Predictions of a model fitted to DFT for real and hypothetical materials (not simulated directly)

At the ML-HSE06 + SOC level, Zn0.1875Mg0.8125S/In0.125Ga0.875As0.8125P0.1875 on Si0.0625Ge0.9375(110) (remark: this method failed a lab check) shows a valence band step from the second layer to the first layer of -2.30 eV.

According to ML-HSE06 + SOC, the Ga0.6875In0.3125P/GaSb0.625As0.375 heterojunction, strained to In0.125Ga0.875As (001) (remark: this method failed a lab check) has a valence band step from the second layer to the first layer of -1.06 eV.

At the ML-HSE06 + SOC level, the AlSb0.3125P0.6875/Al0.6875In0.3125P heterojunction, strained to Ge (110) (remark: this method failed a lab check) shows a valence band step from the second layer to the first layer of 0.65 eV.

According to ML-HSE06 + SOC, the In0.4375Ga0.5625As0.9375Sb0.0625/In0.6875Al0.3125As0.5625P0.4375 heterojunction, strained to InP (110) (remark: this method failed a lab check) has a valence band step from the second layer to the first layer of 0.41 eV.